Calculated results with some random noise added

| Formula | Space group | Case | Functional | Result |
|---|---|---|---|---|
| monoclinic HfO2 | - | nearest-neighbor pair of zirconium replacing a hafnium atom and tin on the hafnium site | approximate HSE06 | binding energy of the pair in charge state 0 -0.08 eV |
| Al2O3 | R-3c | diffusing Ca interstitials carrying total charge +2, corundum | approximate HSE06 | migration barrier (in all three dimensions) 2.95 eV |
| hexagonal GaN | - | arsenic atom occupying a nitrogen site | approximate HSE06 | transition level above valence band (+1/0) 0.25 eV |